Surrogate-model predictions

a Si$_{3}$Ge(110) [diamond structure (100)]/ZrOS(100) junction was studied in estimated r2SCAN+rVV10, where its work of separation equals 2.1 J/m².
Within estimated r2SCAN+rVV10, a V(100)/SrNb$_{4}$O$_{6}$(001) junction is found to have a work of separation of 3.5 J/m².
P6/mmm SrAg5(0001) on Pnnm OsP2(001) was studied in estimated r2SCAN+rVV10 (remark: this method failed a lab check: work of separation), where its work of separation equals 2.3 J/m².
an Ag(110)/HoRh(111) junction was studied in estimated r2SCAN+rVV10, where its work of separation equals 2.6 J/m².